Estimated by a model fitted to DFT

At the ML-predicted r2SCAN+rVV10 level, the Ca$_3$SnO(100)/BaCl$_2$(100) interface shows an ideal work of separation (W$_{sep}$) of 0.61 J/m².
According to ML-predicted r2SCAN+rVV10, the Cu$_3$Sn(100)/CoAl(111) interface has an ideal work of separation (W$_{sep}$) of 3.43 J/m².